Compound; Method; Remark; Static dielectric constant
amorphous Ni47Si37Zr16 oxide; ML-r2SCAN meta-GGA; a learned potential made the glass; 9